# Approximate values from a learned model (not simulated directly)

| crystal | symmetry | system | theory | remark | result |
|---|---|---|---|---|---|
| melt-quenched amorphous La0.49Ta0.3Si0.21O0.97N0.62 | - | - | an ML model of a learned potential | - | density 6.09 g/cm³ |
| crystalline Ta3AlC4/a-ZrO2 stack, with 7 interfacial O atoms per nm² | - | - | ML-DFT (r2SCAN) | a learned potential made the glass; this method failed a lab check | effective work function 3.79 eV |
| CaAg10Ga2 | Fmmm | - | ML-DFT (r2SCAN) | - | bulk modulus 87 GPa |
| RuWO5 | P2_1 | - | ML-DFT (r2SCAN) | - | mean linear thermal expansion at 300 K 4.8 ppm/K |
| Nb4MnRh3 | Cmc2_1 | - | ML-DFT (r2SCAN) | - | plasma frequency 3.17 eV |
| Cd2Be8Se7S3 | P3m1 | - | ML-r2SCAN+rVV10, without spin-orbit coupling, averaged at 300 K, over all directions | - | mean hole mass 0.75 mₑ |
| amorphous Zn60Si27W13 oxide | - | - | ML-r2SCAN+rVV10 | a learned potential made the glass | density 4.87 g/cm³ |
| HfTiSb2 | P-3m1 | (0001) surface | ML-DFT (r2SCAN) | - | work function 3.75 eV |
| HfTiSe2O2 | P2_1 | calculated at 300 K | ML-DFT (r2SCAN) | - | isotopically pure lattice thermal conductivity 4.9 W/(m K) |
| Na0.5Ag0.5NbO3/KTaO3 on SrSn0.5Ti0.5O3(001) | - | - | an ML model of a dielectric-dependent hybrid + SOC | this method failed a lab check | hole barrier from the first layer into the second 0.73 eV |
| tetragonal PaAs2 (001)/W3Te4 (11-20) [R-3] | - | - | ML-r2SCAN+rVV10 | this method failed a lab check | work of separation 0.61 J/m² |
| MnIBr3 | Cc | - | ML-r2SCAN+rVV10 | - | hole mass 1.89 m_e |